Estimates, from a fitted model

Columns: ML-estimated band-gap energy [eV]; ML-estimated bulk modulus [GPa]
GePd3Br4N3Cl3 = 1.86 16.1
Al5SiTeAs3 = 1.68 68
CsIn0.99As0.01Se2 = 2.71 18.5
In0.85Ga0.15As0.25Sb0.75 = 0.23 52
SmCuPdS3 (samarium copper palladium sulfide) = 1.26 75
Zn0.94Cd0.06Te (zinc cadmium telluride) = 2.22 49.5
B6Ga0.8Cr0.2 = 1.46 166
Mg2Si0.19Ge0.81 = 0.70 54
TaNiS4 (tantalum nickel sulfide) = 0.68 49.6
FePbBrO2 = 1.99 50
P2S3 (diphosphorus trisulfide) = 3.11 13.7
V0.04TePb0.96 = 0.32 40.6
Ni0.97Mn0.03O = 3.70 191
CsGe0.6Sn1.4Br5 = 2.86 13.1
Fe0.8Al1.2O3 (iron aluminum oxide) = 2.49 203
ZrTi2S6 (zirconium titanium sulfide) = 0.90 42.5